{"compound": "IrTe2/ML InSe junction", "method": "ML-r²SCAN+rVV10", "unrelaxed work of separation [J/m²]": 0.28}
{"compound": "Re(0001)/ML InSe junction", "method": "ML-r²SCAN+rVV10", "unrelaxed work of separation [J/m²]": 2.33}
{"compound": "monolayer MoSSe (S side down) on Y(10-10)", "method": "ML-r²SCAN+rVV10", "unrelaxed work of separation [J/m²]": 3.02}
{"compound": "PtTe2/ML SnS2 junction", "method": "ML-r²SCAN+rVV10", "unrelaxed work of separation [J/m²]": 0.26}
{"compound": "monolayer MoS2 on VS2", "method": "ML-r²SCAN+rVV10", "unrelaxed work of separation [J/m²]": 0.33}
{"compound": "monolayer phosphorene on Ir(110)", "method": "ML-r²SCAN+rVV10", "unrelaxed work of separation [J/m²]": 5.05}
{"compound": "Zn(0001)/ML Sb2Te3 junction", "method": "ML-r²SCAN+rVV10", "unrelaxed work of separation [J/m²]": 0.49}
{"compound": "Os(0001)/ML Sb2Te3 junction", "method": "ML-r²SCAN+rVV10", "unrelaxed work of separation [J/m²]": 2.02}
{"compound": "Ta(100)/ML SnS junction", "method": "ML-r²SCAN+rVV10", "unrelaxed work of separation [J/m²]": 5.03}
{"compound": "NiSi2(111)/ML ZrS3 junction", "method": "ML-r²SCAN+rVV10", "unrelaxed work of separation [J/m²]": 0.37}
{"compound": "Td-WTe2/ML Bi2Te3 junction", "method": "ML-r²SCAN+rVV10", "unrelaxed work of separation [J/m²]": 0.25}
{"compound": "Hf(0001)/ML WSi2N4 junction", "method": "ML-r²SCAN+rVV10", "unrelaxed work of separation [J/m²]": 0.31}